compound  space group  method  shear modulus [GPa]
CaY2Mn3Bi9Rh  Pmmm, no. 47  ML-r²SCAN  21.3
Pa3Tc2ScSn3  P-62m  ML-r²SCAN  42.8
Mg2CoAuN  P4/mmm, no. 123  ML-r²SCAN  65
CuCdIn  Fmmm, no. 69  ML-r²SCAN  23.3
Sr3Sb2O  Pbam, no. 55  ML-r2SCAN+rVV10  25.8
CaAl2In2Ga5Pd3  P2/m, no. 10  ML-r²SCAN  35.5
Ni19Ge12  C2  ML-r²SCAN  61
WNi2Cu  P4/mmm  ML-r²SCAN  99
La2AlAgGeSe7  P2/c  ML-r²SCAN  20.1
Nb12Al2Sn3GeC6  P-31m, no. 162  ML-r²SCAN  89
Ba7SnNb16O48  Fmm2  ML-r²SCAN  47.3
Ag2ZnAl2  C2/c  ML-r²SCAN  36.0
Ca2ZnNi3  Fmmm, no. 69  ML-r²SCAN  32.5
Bi7Sb2As7OsPd7  P21/c  ML-r²SCAN  40.5
Sr3CaAg  Cm  ML-LDA  8.0
CsGd3Sn2IrS8  P63, no. 173  ML-r²SCAN  21.3
Ga5Ni4Sn6Ru9  I41/amd, no. 141  ML-r²SCAN  84
VZn2Ga7Cu11O21  P1, no. 1  ML-r²SCAN  38.1
SrCaCuSbAs  Cmc21, no. 36  ML-r2SCAN+rVV10  25.6
TbAl9SiP  I41/amd, no. 141  ML-r²SCAN  35.0
Si2AgHgSe4  Ibca, no. 73  ML-r2SCAN+rVV10  11.3
Ni2Pt3  P-1, no. 2  ML-r²SCAN  81
Ca2Be3Re6Si9Pd8  I4/mmm, no. 139  ML-r²SCAN  84
Ni4AlGa3Pb  P4/nmm, no. 129  ML-PBEsol  38.5